Machine-learning estimates, not calculations

* alpha-Al2O3 in R-3c, Ge on Al's site next to interstitial Ni: surrogate HSE06 hybrid DFT (remark: shallow levels aren't counted) charge-state transition level (3+/2+) referenced to the VBM 2.18 eV
* wurtzite gallium mononitride, complex of substitutional S on the N site and Na at an interstitial site: ML-HSE06 hybrid DFT binding energy Eb (positive if bound) for S_N^{+} + Na_i^{+} → (S_N–Na_i)^{2+} -0.42 eV
* elemental silicon-I, complex of Co at an interstitial site and Co at an interstitial site: surrogate HSE06 hybrid DFT (remark: shallow levels aren't counted) charge-state transition level (+/0) referenced to the VBM 0.77 eV
* bixbyite scandium sesquioxide, complex of substitutional Ta on the Sc site and substitutional Zn on the Sc site: estimated HSE06 hybrid DFT (remark: shallow levels aren't counted) charge-state transition level (-/2-) referenced to the VBM 5.58 eV
* baddeleyite-type hafnium(IV) oxide, complex of substitutional Na on the Hf site and F at an interstitial site: ML-predicted HSE06 hybrid DFT binding energy Eb (positive if bound) for Na_Hf^{-} + F_i^{-} → (Na_Hf–F_i)^{2-} 1.63 eV
* zinc-blende GaAs in F-43m, Si on As's site next to interstitial F: ML-predicted HSE06 hybrid DFT (remark: shallow levels aren't counted) charge-state transition level (0/2-) referenced to the VBM 0.81 eV
* LiTaO3 in R3c, Sb migration by the interstitial mechanism, rhombohedral, charge +3: ML-predicted r2SCAN meta-GGA migration barrier 1.97 eV
* m-zirconium(IV) oxide, complex of substitutional Ga on the Zr site and Fe at an interstitial site: ML-predicted HSE06 hybrid DFT (remark: shallow levels aren't counted) charge-state transition level (2-/3-) under the CBM 0.05 eV
* tetragonal strontium titanium trioxide in I4/mcm, interstitial N diffusion, charge state -3: ML-predicted HSE06 hybrid DFT migration barrier 1.62 eV
* anatase titanium(IV) oxide in I4_1/amd, interstitial I diffusion, charge state +1: ML-r2SCAN meta-GGA migration barrier 1.06 eV
* rutile germanium(IV) oxide, complex of substitutional La on the Ge site and Ni at an interstitial site: ML-estimated HSE06 hybrid DFT (remark: shallow levels aren't counted) charge-state transition level (+/0) referenced to the VBM 2.35 eV
* zinc-blende GaP in F-43m, Cl on P's site next to Zn on Ga's site: ML-predicted HSE06 hybrid DFT binding energy Eb (positive if bound) for neutral defects 2.4 eV
* cuprite red copper oxide in Pn-3m, interstitial Al diffusion, charge state +1: surrogate r2SCAN meta-GGA migration barrier 0.9 eV
* rhombohedral yttrium oxide fluoride in R-3m, interstitial C diffusion, charge state +2: estimated r2SCAN meta-GGA migration barrier 1.19 eV
* 2H-moly disulfide in P6_3/mmc, complex of substitutional Ge on the Mo site and substitutional Na on the Mo site: surrogate HSE06 hybrid DFT binding energy Eb (positive if bound) for Ge_Mo^{-} + Na_Mo^{2-} → (Ge_Mo–Na_Mo)^{3-} 0.12 eV
* wurtzite ZnO in P63mc, Ga on Zn's site next to interstitial C: ML-HSE06 hybrid DFT binding energy Eb (positive if bound) for neutral defects 0.06 eV